Rough figures, taken from calculations and perturbed at random

formula & case & functional & remark & result \\
\hline
monoclinic HfO2 & S substituting for O paired with W in place of one Hf atom & approximate HSE06 & some electrons of S_O–W_Hf(-3) may be the host's own; some electrons of S_O–W_Hf(-4) may be the host's own; a level of S_O–W_Hf may be missing & transition level above valence band (-3/-4) 5.92 eV \\
hafnon (HfSiO4) & single Si atom replacing Hf in the first coordination shell of the Al_Si substitutional defect & approximate HSE06 & Al_Si–Si_Hf can rearrange into a lower defect & ε(0/-1) above the valence band maximum 0.57 eV \\